* In₃O₄F [P2/c]: ML-DFT-r2SCAN electron effective mass 0.225 m₀
* C₁₆H₂₄Mn₃Br₂₂O₁₀ [P1̄]: ML-r2SCAN+rVV10 electron effective mass 11.0 m₀
* Na₂Bi₂Ti₃O₁₀ [I4₁md]: ML-r2SCAN+rVV10 electron effective mass 0.91 m₀
* Pt₂GaSe₅F [P3̄m1]: ML-r2SCAN+rVV10 electron effective mass 0.37 m₀
* HfW₂O₈ [C2/c]: ML-r2SCAN+rVV10, without spin-orbit coupling, over all directions electron effective mass 1.99 m₀
* Ca₃LaNb₃N₈ [R3̄m]: ML-DFT-r2SCAN electron effective mass 0.37 m₀
* K₃Ag₆Sb₂AsO₁₂ [I4̄2m]: ML-r2SCAN, without spin-orbit coupling, over all directions electron effective mass 0.43 m₀
* Cs₂InTiBr₆ [C2/m]: ML-r2SCAN+U+rVV10 electron effective mass 4.7 m₀
* RbTaRh2O6 [P21]: ML-DFT-r2SCAN electron effective mass 3.9 m₀
* TlBaPS₄ [P2₁/m]: ML-r2SCAN+rVV10 electron effective mass 0.65 m₀
* Tl2Mn(PO4)2·6H2O [P21/c]: ML-r2SCAN+U electron effective mass 1.04 m₀
* Sr₂Ca(BO₃)₂ [R3̄m]: ML-DFT-r2SCAN electron effective mass 0.52 m₀
* BaLaVO₄ [I4mm]: ML-r2SCAN+U electron effective mass 1.20 m₀
* Mg₃AsN [P6₃/mmc]: ML-r2SCAN+rVV10 electron effective mass 0.243 m₀
* In₈Ga₁₂Si₅Sb₁₀Te₅ [R3]: ML-r2SCAN+rVV10 electron effective mass 0.075 m₀
* Sr₂B₅O₉(OH)·H₂O [P1]: ML-DFT-r2SCAN electron effective mass 0.59 m₀